Estimated by a model fitted to DFT

MgF2 (110) covered by SrGa4 (112)
functional: estimated r2SCAN+rVV10
remark: this method failed a lab check: work of separation
interface separation energy: 0.7 J m-2

LuIr2 (110) covered by ZrB12 (110)
functional: estimated r2SCAN+rVV10
interface separation energy: 4.9 J m-2

MgF2 (110) covered by SrMg2N2 (0001)
functional: estimated r2SCAN+rVV10
interface separation energy: 0.7 J m-2

SiC2N4 (110) covered by Mo3Al2C (110)
functional: estimated r2SCAN+rVV10
remark: this method failed a lab check: work of separation
interface separation energy: 1.1 J m-2